Surrogate-model predictions

surrogate r2SCAN+rVV10 gives V(100)/ScVO4(110) (remark: this method failed a lab check: work of separation) an ideal work of separation of 2.4 J m⁻².

surrogate r2SCAN+rVV10 gives In(101)/K2Te(111) (remark: this method failed a lab check: work of separation) an ideal work of separation of 0.3 J m⁻².

surrogate r2SCAN+rVV10 predicts that 6H SiC(0001)B/AlN(0001)A has an ideal work of separation of 7.1 J m⁻².

surrogate r2SCAN+rVV10 predicts that CaUO4(01-12)/K2MgH4(001) has an ideal work of separation of 0.4 J m⁻².

surrogate r2SCAN+rVV10 predicts that Au(111)/Fe3O4(111) has an ideal work of separation of 2.4 J m⁻².

surrogate r2SCAN+rVV10 gives Ti(0001) bonded to Re-ended ReB2(0001) (rhenium diboride type) (remark: this method has passed no lab check, and failed one on pairs that react) an ideal work of separation of 5.6 J m⁻².

surrogate r2SCAN+rVV10 predicts that Pnma SrCO3(001) on I41/amd TiO2(101) has an ideal work of separation of 0.8 J m⁻².

surrogate r2SCAN+rVV10 gives Ti5Si4(100)/Ca2GeO4(101) (remark: this method failed a lab check: work of separation) an ideal work of separation of 1.8 J m⁻².

surrogate r2SCAN+rVV10 gives Co2AlSi2(0001)/K(111) an ideal work of separation of 1.1 J m⁻².

surrogate r2SCAN+rVV10 predicts that NdTe(100)/Rb2SnCl6(100) (remark: this method failed a lab check: work of separation) has an ideal work of separation of 0.3 J m⁻².

surrogate r2SCAN+rVV10 predicts that V3Ge(100)/CoPt(001) has an ideal work of separation of 4.4 J m⁻².

surrogate r2SCAN+rVV10 predicts that Cu(100)/Nb3Al2C(100) has an ideal work of separation of 3.5 J m⁻².